Estimates for ideal, clean interfaces

Calculations on P6/mmm TiB2(0001)/R-3m CsICl2(01-12) with estimated r2SCAN+rVV10 (remark: this method failed a lab check: work of separation) yield a work of separation W_sep of 3.12 J m-2.

Calculations on Im-3m Nb(110)/Pnnm CaCl2(110) with estimated r2SCAN+rVV10 (remark: this method failed a lab check: work of separation) yield a work of separation W_sep of 0.68 J m-2.